# A fitted model's guesses for real and hypothetical materials

ML-r²SCAN run on amorphous Ga52Mg35B8Ca5 oxynitride with 23% N (remark: a learned potential made the glass) finished: ε_s = 11.0
ML-r²SCAN run on a-Ta₄₁As₃₃Se₂₆ (at.%) (remark: a learned potential made the glass) finished: ε_s = 18.1
ML-r²SCAN run on a-Al₀.₅₄La₀.₄₆O₀.₃N₀.₈ (remark: a learned potential made the glass) finished: ε_s = 20.5
ML-r²SCAN run on a-Ge₉Te₂₂S₆₉ (at.%) (remark: a learned potential made the glass) finished: ε_s = 10.0
ML-r²SCAN run on amorphous Mg78Bi22 oxide (remark: a learned potential made the glass) finished: ε_s = 14.1
ML-r²SCAN run on amorphous Al38Bi27Si22Zr13 oxide (remark: a learned potential made the glass) finished: ε_s = 12.9
ML-r²SCAN run on a-Li₁₇Ge₂₇Se₁₂S₄₄ (at.%) (remark: a learned potential made the glass) finished: ε_s = 9.1
ML-r²SCAN run on a-Si₁₉Sb₆Te₇₅ (at.%) (remark: a learned potential made the glass) finished: ε_s = 18.7
ML-r²SCAN run on a-SnO₂–SiO₂–HfO₂–In₂O₃ (57.4 mol% SnO₂, 28.7 mol% SiO₂, 11.3 mol% HfO₂, 2.6 mol% In₂O₃) (remark: a learned potential made the glass) finished: ε_s = 11.6
ML-r²SCAN run on amorphous Si86K11Hf3 oxide (remark: a learned potential made the glass) finished: ε_s = 4.71
ML-r²SCAN run on a-TiO₂–ZrO₂–Y₂O₃–Nb₂O₅ (42.4 mol% TiO₂, 40 mol% ZrO₂, 11.2 mol% Y₂O₃, 6.5 mol% Nb₂O₅) (remark: a learned potential made the glass) finished: ε_s = 24.7
ML-r²SCAN run on a-Ga₂O₃–SnO₂–GeO₂–SiO₂ (25 mol% Ga₂O₃, 30 mol% SnO₂, 26.2 mol% GeO₂, 18.7 mol% SiO₂) (remark: a learned potential made the glass) finished: ε_s = 9.9